Surrogate-model predictions for materials that may not exist (not calculations).

[ML-r²SCAN+rVV10] rhombohedral Bi3Lu2K2 (R-3m): enthalpy of formation = -0.66 eV atom⁻¹
[ML-r²SCAN] hexagonal Mo2SrGe2C (P63/mmc): enthalpy of formation = -0.24 eV atom⁻¹
[ML-r²SCAN] cubic RuCrVSi (F-43m): electrical resistivity at 300 K = 31.3 micro-ohm cm
[ML-r²SCAN+rVV10 with HSE06 band edges] P4/nmm NdOBr(001) on Pnna GeAsSe(001) (remark: 4f levels left out): valence band offset of NdOBr with respect to GeAsSe = -1.55 eV
[ML-r²SCAN+rVV10] bilayer MgMoIrO6 (remark: this method failed a lab check): interlayer separation energy = 0.439 J m-2
[ML-r²SCAN] NaBaH2F (Pnma) (remark: without LO-TO splitting): highest Γ-point phonon frequency = 928 cm-1
[ML-r²SCAN] rhombohedral Ir3Ba5O12 (R-3) (remark: without LO-TO splitting): highest Γ-point phonon frequency = 703 cm-1
[ML-r²SCAN with hybrid band edges] film of amorphous In2Zn2O5 on WSe2 monolayer (remark: a learned potential made the glass; this method failed a lab check): electron tunneling barrier = -1.20 eV